Estimates, from a fitted model

# ML-estimated work function [electronvolts]; ML-estimated bulk modulus B [GPa]; ML-estimated thermal conductivity [W/m·K]
Sr0.58Pr0.42B6, 2.64 165 34.0
Nb2VTe4, 4.51 67 1.47
PrTi3Al3, 3.73 87 10.9
LiPrSn, 3.15 52 2.34
SrYb, 2.49 14.9 21.1
Pd0.89Os0.08Ir0.03P0.6As1.4, 5.08 136 3.91
BiBC48F40, 5.56 10.4 2.37
CsLa2As2, 1.86 34.3 2.05
Si11H14, 4.63 14.1 8.4
Ca2LaNbN4, 3.27 100 3.27
CuCON, 5.28 16.5 2.16
ErC3Ga3, 3.61 148 8.8
CH5N2SnCl3, 5.00 11.2 1.09
Sr2V3RhO11, 4.92 80 1.99
ZrS0.54Se1.46, 5.29 36.6 5.3
Eu1.93Sb0.07S1.85Se1.15, 4.18 64 1.51
Nb0.97Mo0.03C, 4.00 300 55
Ca0.75Eu0.25, 2.73 15.9 13.5
Hf2.4Ce0.6Si, 3.26 105 4.11
Ni6Te, 4.73 161 21.6
Hf3B4, 3.80 224 51
RbAs2Ta3Te5, 3.45 32.4 1.07
KMgCl3, 4.55 29.3 1.75
Gd0.95Tb0.05, 3.11 37.9 6.5